Machine-learning estimates, not calculations

compound	system	method	binding energy of the complex formed via B_Be(-1) + Ta_Be(-1) → B_Be–Ta_Be(-2) [eV]
wurtzite BeO	nearest-neighbor pair of tantalum replacing a beryllium atom and boron at a beryllium site	surrogate HSE06	2.19